Formula, Space group, Theory, Second-order elastic constant C12 [GPa]
C5Li6Sb2O4, P-1, ML-r2SCAN+rVV10, 23
VSnAu4, P4/mmm, ML-DFT (r2SCAN), 91